Predictions of a model fitted to DFT for materials that may not exist:

1. PbSnHf in P4/mmm: ML-r²SCAN resistivity ρ at 300 K 24 μΩ cm
2. Pd2CoLa6 in R-3: ML-r²SCAN resistivity ρ at 300 K 202 μΩ cm
3. ZnAuSc in Cmcm: ML-GGA-PBEsol resistivity ρ at 300 K 26 μΩ cm
4. ErLa2 in Imma: ML-r²SCAN resistivity ρ at 300 K 91 μΩ cm
5. HgGaGd in P-62m: ML-GGA-PBEsol resistivity ρ at 300 K 61 μΩ cm
6. Sc4Fe3RhO4 in Pm: ML-r²SCAN resistivity ρ at 300 K 67 μΩ cm
7. VTiN in I-4m2: ML-GGA-PBEsol resistivity ρ at 300 K 21 μΩ cm
8. Tc4Al4Ti7Sr in R3m: ML-r²SCAN resistivity ρ at 300 K 95 μΩ cm
9. SnAgSr4 in C2/c: ML-r²SCAN resistivity ρ at 300 K 79 μΩ cm
10. Pa4Th3PuCa8N16 in Cm: ML-r²SCAN resistivity ρ at 300 K 100 μΩ cm
11. YU3Ge6Rh2 in P6/mmm: ML-r²SCAN resistivity ρ at 300 K 120 μΩ cm
12. TmAl2Si2 in P-3m1: ML-r²SCAN resistivity ρ at 300 K 14 μΩ cm
13. AlZr3C4 in Pm-3m: ML-r²SCAN resistivity ρ at 300 K 25 μΩ cm
14. Pd2NiBa6 in C2/m: ML-r²SCAN resistivity ρ at 300 K 45 μΩ cm
15. Sc5O5Hf in C2/m: ML-r²SCAN resistivity ρ at 300 K 57 μΩ cm
16. AlMg3Y4 in R-3m: ML-r²SCAN resistivity ρ at 300 K 47 μΩ cm
17. Ag2AuSnS4 in I-42m: ML-r²SCAN resistivity ρ at 300 K 101 μΩ cm
18. Zr2ScN2 in R-3m: ML-r²SCAN resistivity ρ at 300 K 45 μΩ cm
19. Cu3Ca in Pm-3m: ML-r²SCAN resistivity ρ at 300 K 9 μΩ cm
20. YAgP in P-62m: ML-r²SCAN resistivity ρ at 300 K 68 μΩ cm
21. Zr3GaN4 in Cmmm: ML-GGA-PBEsol resistivity ρ at 300 K 36 μΩ cm
22. niobium diantimonide (NbSb2) in C2/m: ML-r²SCAN resistivity ρ at 300 K 58 μΩ cm
23. Hf3GeC in Cmcm: ML-r²SCAN resistivity ρ at 300 K 29 μΩ cm
24. RuMo4V5 in P4/mmm: ML-r²SCAN resistivity ρ at 300 K 9 μΩ cm